Compound, Theory, Remark, Electron barrier height [eV]
ML SnS/Nb2CS2 interface, ML-r²SCAN+rVV10 with HSE06 band edges, this method failed a lab check, 1.90